Ag5BaIn [I-4m2]; ML-r2SCAN; interband ε2 at 1.5 eV: 24.1